Machine-learning estimates, not calculations

Within ML-estimated r2SCAN+rVV10, Im-3m Na (100) on Fm-3m Ag (111) is found to have a separation work of 1.03 J/m2.

Within ML-estimated r2SCAN+rVV10, P4/mmm CuAu(110) on Cmcm Zr3AlN(021) is found to have a separation work of 3.71 J/m2.

Within ML-estimated r2SCAN+rVV10, Pnma CaH2 (011) on R-3m Ba3Nb2O8 (01-12) is found to have a separation work of 0.98 J/m2.

P6_3/mmc Co (10-11) on I4/mcm TiSb2 (112) was studied in ML-estimated r2SCAN+rVV10, where its separation work equals 3.04 J/m2.

Fmmm Rb2P3 (001) on Fm-3m PbS (100) was studied in ML-estimated r2SCAN+rVV10, where its separation work equals 0.26 J/m2.

Within ML-estimated r2SCAN+rVV10, Fm-3m Al (110) on Pnma Ni2Ge (101) is found to have a separation work of 3.03 J/m2.

P3121 AlPO4(0001) on P312 SrGeTeO6(0001) was studied in ML-estimated r2SCAN+rVV10, where its separation work equals 1.96 J/m2.

Within ML-estimated r2SCAN+rVV10, Pbcn W2C (101) on Fd-3m Ti2C (111) is found to have a separation work of 5.07 J/m2.